Machine-learning estimates, not calculations

diamond cubic elemental silicon, Al on a lattice site next to Y on a lattice site
functional: surrogate HSE
remark: shallow levels aren't counted
transition level below conduction band (0/-1): 0.21 eV

germanium-I, Sn on a lattice site next to Zn on a lattice site
functional: ML-predicted HSE
remark: shallow levels aren't counted
transition level below conduction band (-1/-2): 0.57 eV

hafnium dioxide (HfO₂) (Pca2₁), Ti substituting for Hf next to H in an interstitial position
functional: ML-predicted HSE
remark: shallow levels aren't counted
transition level below conduction band (+2/+1): 5.64 eV

θ-aluminium oxide, Ca substituting for Al next to P substituting for O
functional: estimated HSE
remark: shallow levels aren't counted
transition level below conduction band (0/-1): 3.33 eV